Estimates, from a fitted model

Columns: ML-estimated E_g [eV]; ML-estimated highest Raman-active frequency [cm⁻¹]
LiZn₀.₉₈Mn₀.₀₂As is 1.37 328
Cu₂CdSeO₆ is 2.68 942
Cu0.1Mg0.9O is 3.31 590
CsPd is 1.75 221
Zr₀.₃Hf₀.₇S₂ is 1.74 339
Sr₅Se₄O is 3.55 247
La₂VCo₀.₉₇Ni₀.₀₃O₆ is 0.34 682
Cs₂Cd₀.₀₇Hg₅.₉₃S₇ is 1.61 330
Eu₂Nb₂O₇ is 2.41 705
Cs₇Zr₃SnCl₂₁ is 3.97 329
Sc₀.₆Ga₀.₄F₃ is 9.03 646
CeP₂H₁₈C₆Br₃ is 2.92 3224
Sr₈Ti₂TlIN₈ is 1.86 772
CdB₂Se₄ is 2.86 655
NbGeTe3 is 0.25 284
Li₂MnGa₂GeTe₇ is 1.07 320